C2H2N8O3Pb (C2/c) was studied in ML-r2SCAN, where its B/G ratio equals 2.25. Within ML-r2SCAN+U, monoclinic PdScSr2O6 (C2/m) is found to have a ΔEf with SOC of -2.46 eV/atom. Within ML-DD-RSH-CAM, Se incorporated on the O sublattice (SeO) in tetragonal SrO3 (P-421m) (remark: further charges may be stable) is found to have a (0/-) defect level below the bottom of the conduction band of 1.61 eV. Within ML-r2SCAN, hexagonal FCu3Ag2 (P6/mmm) is found to have an ε″ (interband, 1 eV) of 14.3.